Predictions of a model fitted to DFT for known or invented materials (not calculations):

Q: What does ML-r2SCAN+U give for Ca$_9$Si$_6$Mo$_3$Ir$_2$O$_{33}$ (C2, #5)?
A: The distance to the next conduction band of its spin is 0.04 eV.

Task: estimate the ML-DFT-r2SCAN result for NaLi2TeF7 (Pnn2).
Answer: electron density of states mass 4.3 m_e